Surrogate-model predictions

Q: What does ML-r2SCAN+rVV10 give for Ti₂GaN(0001)/CuAl₂(101)?
A: The work per unit area to separate the interface into two free surfaces is 3.92 J/m².

Task: estimate the ML-r2SCAN+rVV10 result for Pa-3 PdSb2(100) on P63/mmc PtSn(10-11).
Answer: work per unit area to separate the interface into two free surfaces 1.81 J/m²

Q: What does ML-r2SCAN+rVV10 give for Pd(001) on LaOCl(001) (matlockite structure) (remark: this method failed a lab check: a work of adhesion's change between two substrates)?
A: The reversible work per unit area to separate the interface into two free surfaces is 0.74 J/m².

Q: What does ML-r2SCAN+rVV10 give for C2/c Nb2O5(001) on P212121 Ag2GeO3(011)?
A: The work per unit area to separate the interface into two free surfaces is 0.93 J/m².

Q: What does ML-r2SCAN+rVV10 give for P63/mcm Nb5N6(10-10) on I4/mmm TiGa3(112)?
A: The work per unit area to separate the interface into two free surfaces is 3.13 J/m².

Task: estimate the ML-r2SCAN+rVV10 result for TiAl₃(101)/Sn(100).
Answer: work per unit area to separate the interface into two free surfaces 2.06 J/m²

Task: estimate the ML-r2SCAN+rVV10 result for P63/mmc AlTi4N3(0001) on Cmcm SrSn(001).
Answer: work per unit area to separate the interface into two free surfaces 2.06 J/m²

Q: What does ML-r2SCAN+rVV10 give for HfSiO₄(110)/NiF₂(100)?
A: The work per unit area to separate the interface into two free surfaces is 2.22 J/m².

Task: estimate the ML-r2SCAN+rVV10 result for Fe₂B(001)/Bi₂Ru₂O₇(100).
Answer: work per unit area to separate the interface into two free surfaces 2.37 J/m²

Task: estimate the ML-r2SCAN+rVV10 result for Sr(111) on pseudobrookite-structured Ta₃N₅(110) (remark: this method failed its lab check).
Answer: reversible work per unit area to separate the interface into two free surfaces 1.49 J/m²

Task: estimate the ML-r2SCAN+rVV10 result for AuSn₄(010)/TmNiSb(100) (remark: this method failed a lab check: work of separation).
Answer: work per unit area to separate the interface into two free surfaces 1.94 J/m²

Q: What does ML-r2SCAN+rVV10 give for Lu₂Ti₂O₇(110)/LaSb₅O₁₂(10-14)?
A: The work per unit area to separate the interface into two free surfaces is 1.12 J/m².